Predictions of a model fitted to DFT for materials that may not exist (not first-principles results)

When Si on N's site in Mg4P6N12S (space group I-43m) is calculated with ML-r2SCAN with HSE06 band edges (remark: further charges may be stable), the (+1/0) defect level above the top of the valence band is 3.34 eV. When Fm-3m TiN(100) on P-3m1 SrMg2As2(10-11), fit 4 is calculated with ML-r2SCAN+rVV10 (remark: this method failed a lab check), the work of separation is 0.73 J m-2. When a dilute Si solute in Ru (space group P63/mmc) is calculated with ML-DFT-r2SCAN, the dissolution energy from the elemental solute is -0.48 eV. When the Al host with S solute at T = 550 K is calculated with ML-DFT-r2SCAN, the grain-boundary segregation free energy ΔG_seg is -1.06 eV. When SmPd2Ga3 (space group #191) is calculated with ML-DFT-r2SCAN, the ρ(300 K) is 18.2 uOhm cm. We ran ML-r2SCAN with hybrid band edges on Mg0.8Ba0.2O/InP (remark: a learned potential made the glass; this method failed a lab check) and found that its conduction band offset (Mg0.8Ba0.2O1 relative to InP) is 2.20 eV. We ran ML-DFT-r2SCAN on a NiSb contact to GaSb(100) and found that its interfacial energy σ is 0.77 J m-2. We ran an ML model of a dielectric-dependent hybrid + spin-orbit coupling on the SrSnO3/CaHfO3 heterojunction (substrate: KTaO3(001)) (remark: this method failed a lab check) and found that its conduction band offset (CaHfO3 relative to SrSnO3) is 2.51 eV. We ran ML-DFT-PBEsol on Fe4AuN3 (space group #194) and found that its shear modulus μ is 95 GPa. We ran ML-r2SCAN+rVV10 on a (110)-oriented FrLaI4 surface (space group #15) and found that its ionisation energy is 5.84 eV. We ran ML-DFT-r2SCAN on Ca2ScSbO6 (space group #12) and found that its E_form is -2.96 eV/atom. When a (110)-oriented KMg3NbMoN6 surface (space group #1) is calculated with ML-r2SCAN+rVV10, the ionisation energy is 3.67 eV.